Estimates only: a machine-learned model predicted what each named method would give, and no value below is a calculation or measurement. Some random noise has been added.

The binding energy (positive if they attract) (between neutral defects) that ML-estimated HSE06 assigns to a defect pair of a tantalum atom occupying a tin lattice site and hydrogen in an interstitial position (Ta_Sn–H_i) in α-SnO (#129) is 1.9 eV.
With ML-estimated r2SCAN+rVV10, the relaxed separation work (lower of the values for leaving the impurity on the film or on the substrate) for a layer of CuAu(101) on a substrate of TaB(111) with fluorine at a coverage of 0.88 ML sandwiched between them (remark: this method has passed no lab check, and failed one on pairs that react) is 0.5 J/m².
This section concerns the Co (hcp)/SiGe(110) interface with one hafnium atom in an interstitial position (remark: an idealized interface), whose interfacial dopant segregation energy in ML-estimated r²SCAN is about -3.16 eV.
Going by ML-estimated HSE06, the binding energy (positive if they attract) (between neutral defects) for As substituting for P adjacent to Cr in an interstitial position in ZB InP should be 0.31 eV.
ML-estimated r²SCAN interface segregation energy (referenced to the dopant inside the semiconductor, negative if the best interface site attracts it) for magnesium substituting for Ge at the interface of Nb on Ge(001) (remark: an idealized interface): about -1.98 eV.
